Estimates, from a fitted model

ML-estimated electron affinity [eV]:
GeH5N2CCl3: 3.2
CsAg: 1.7
SnHCl3: 2.8
CuSi4HgTe4N4: 3.9
indium(III) chloride: 4.3
GeH5CI3N2: 3.9
BaCo2SnS4: 3.5
CH5N2SnCl3: 3.4